Within ML-r²SCAN, Ba4CuNiTi2O12 (Cm) is found to have an elastic shear modulus of 57 GPa.
trigonal Rb2WF6 (P-3m1, trigonal) was studied in ML-r2SCAN+U, where its elastic shear modulus equals 12.4 GPa.
Within ML-r²SCAN, orthorhombic RbBaFe3NiO8 (C2221, orthorhombic) is found to have an elastic shear modulus of 42.9 GPa.
orthorhombic In6Sn3PdPt2 (C222, orthorhombic) was studied in ML-r²SCAN, where its elastic shear modulus equals 26.9 GPa.